These calculated values have been blurred a little, so none is exact

With approximate HSE06, we obtain for a silicon–carbon defect pair (Si_Hf–C_O) in monoclinic ordered Hf0.5Zr0.5O2 (Pc, monoclinic) (chemically ordered alloy) (remark: the host may rearrange around C_O(+4)) a binding energy of the complex ((C_O–Si_Hf)^+4 from C_O^+4 + Si_Hf^0, energy released on pairing) of 2.9 eV.
With approximate HSE06, we obtain for a zirconium–carbon defect pair (Zr_Si–C_Si) in quartz (silica) (P3221, trigonal) a binding energy of the complex ((C_Si–Zr_Si)^0 from C_Si^0 + Zr_Si^0, energy released on pairing) of 0.81 eV.
Calculations on O on C's site next to O on C's site in C (Fd-3m) with approximate HSE06 yield a binding energy of the complex (neutral pair from neutral constituents, energy released on pairing) of 4.56 eV.
With approximate HSE06, we obtain for a gold–aluminum defect pair (Au_Si–Al_Si) in Si (silicon) a binding energy of the complex ((Al_Si–Au_Si)^0 from Al_Si^-1 + Au_Si^+1, energy released on pairing) of 1.27 eV.
Calculations on a sulfur–oxygen defect pair (S_N–O_N) in cubic BN (boron nitride) (F-43m, cubic) with approximate HSE06 yield a binding energy of the complex ((O_N–S_N)^+2 from O_N^+1 + S_N^+1, energy released on pairing) of -1.13 eV.
With approximate HSE06, we obtain for a nitrogen–gallium defect pair (N_O–Ga_Zr) in monoclinic zirconia (P21/c, monoclinic) (remark: the host may rearrange around N_O(+3)) a binding energy of the complex ((Ga_Zr–N_O)^+2 from Ga_Zr^-1 + N_O^+3, energy released on pairing) of 2.88 eV.
With approximate HSE06, we obtain for a hydrogen–nitrogen defect pair (H_i–N_O) in monoclinic hafnium oxide (P21/c, monoclinic) a binding energy of the complex ((N_O–H_i)^-2 from N_O^-1 + H_i^-1, energy released on pairing) of -0.35 eV.
With approximate HSE06, we obtain for a vacancy–carbon defect pair (V_N–C_Si) in β-silicon nitride (remark: C_Si–v_N can rearrange into a lower defect) a binding energy of the complex ((C_Si–V_N)^-2 from C_Si^-1 + V_N^-1, energy released on pairing) of 2.6 eV.
Calculations on a calcium–carbon defect pair (Ca_Ga–C_Ga) in GaN (gallium nitride) with approximate HSE06 yield a binding energy of the complex (EF at the VBM, energy released on pairing) of 1.58 eV.
Calculations on a vacancy–gallium defect pair (V_Zn–Ga_Zn) in ZnO (zinc oxide) with approximate HSE06 yield a binding energy of the complex ((Ga_Zn–V_Zn)^+1 from Ga_Zn^+1 + V_Zn^0, energy released on pairing) of 0.33 eV.
Calculations on Sn on Ge's site next to a vacancy of Si in zinc-blende SiGe (F-43m) (an ordered alloy) with approximate HSE06 (remark: Sn_Ge(0) can rearrange into a lower defect) yield a binding energy of the complex ((Sn_Ge–V_Si)^0 from Sn_Ge^0 + V_Si^0, energy released on pairing) of 0.78 eV.
With approximate HSE06, we obtain for a lithium–indium defect pair (Li_i–In_Ga) in GaAs (gallium arsenide) a binding energy of the complex (EF at midgap, energy released on pairing) of -0.22 eV.
With approximate HSE06, we obtain for La on Hf's site next to a vacancy of O in HfSiO4 (I41/amd) a binding energy of the complex ((La_Hf–V_O)^+2 from La_Hf^0 + V_O^+2, energy released on pairing) of 0.74 eV.
Calculations on a hafnium–boron defect pair (Hf_Al–B_Al) in AlN (aluminum nitride) with approximate HSE06 yield a binding energy of the complex ((B_Al–Hf_Al)^0 from B_Al^0 + Hf_Al^0, energy released on pairing) of 0.4 eV.
Calculations on a germanium–gallium defect pair (Ge_In–Ga_In) in bixbyite indium oxide (Ia-3, cubic) with approximate HSE06 yield a binding energy of the complex (Fermi level at the host's own trapped hole's level, energy released on pairing) of -0.4 eV.
Calculations on an oxygen–beryllium divacancy (V_O–V_Be) in bromellite (beryllium oxide) with approximate HSE06 yield a binding energy of the complex ((V_Be–V_O)^+1 from V_Be^-1 + V_O^+2, energy released on pairing) of 2.56 eV.